1. Sn6NiRh (space group I4/mmm): ML-r²SCAN reflectivity at the bottom of the spectral dip 61.7 %
2. Er2Ir2In (space group P4/mbm): ML-r²SCAN reflectivity at the bottom of the spectral dip 50.7 %
3. Eu6Pd23Si (space group Fm-3m): ML-r²SCAN reflectivity at the bottom of the spectral dip 46.7 %
4. Ti5Si2P2 (space group Cmce): ML-r²SCAN reflectivity at the bottom of the spectral dip 41.8 %
5. Ca2ScIrO6 (space group C2/m): ML-r²SCAN reflectivity at the bottom of the spectral dip 11.1 %
6. Pt3Sn2 (space group Cmcm): ML-r²SCAN reflectivity at the bottom of the spectral dip 46.4 %
7. LaMg2Ga2 (space group I4/mmm): ML-r²SCAN reflectivity at the bottom of the spectral dip 48.0 %
8. Ba3La16In2Ir6 (space group C2/c): ML-r²SCAN reflectivity at the bottom of the spectral dip 41.5 %